Surrogate-model predictions

| compound | method | work of separation [J/m²] |
|---|---|---|
| hexagonal niobium nitride (101̄1)/orthorhombic ditungsten carbide (101) | ML-estimated r²SCAN+rVV10 | 4.15 |